| compound | space group | theory | result |
|---|---|---|---|
| Co2ZnF6 | C2/m | ML-HSE06 | predicted bandgap 4.85 eV |
| amorphous Y54Si36Al10 oxide | - | an ML model of a learned potential | density 4.06 g/cm³ |